Q: What does ML-DFT (r2SCAN) give for a neutral S vacancy (V_S) in monoclinic TaS(AsS4) [P2_1/c, monoclinic] (S-rich chemical potentials)?
A: The defect formation enthalpy ΔH_f is 0.50 eV.

Q: What does ML-r2SCAN+rVV10 with HSE06 band edges give for 1L-WSi2N4 in contact with Ti3C2Cl2 (remark: this method failed a lab check)?
A: The Schottky barrier to the conduction band is 1.90 eV.